Estimated by a model fitted to DFT

* baddeleyite-type HfO$_2$, Cr$_\text{i}$-Li$_\text{Hf}$ complex: ML-predicted DFT-HSE06 pairing energy ((Li$_\text{Hf}$–Cr$_\text{i}$)[2−] from Li$_\text{Hf}$[3−] + Cr$_\text{i}$[+], positive if bound) 1.92 eV
* wurtzite GaN (P6$_3$mc, #186), V$_\text{N}$-Si$_\text{Ga}$ complex: ML-predicted DFT-HSE06 pairing energy (Fermi energy at the conduction band edge, positive if bound) 0.29 eV